Properties predicted by machine learning for possibly hypothetical materials (not calculations):

Ca2CrTaO6 (Fm-3m) / ML-HSE06 hybrid DFT / sub-gap reflectivity R 0.126
NiB/AlGaAs2(001) Schottky contact / ML-r2SCAN with HSE06 band edges (remark: this method failed a lab check) / EF − Ev at the interface 0.82 eV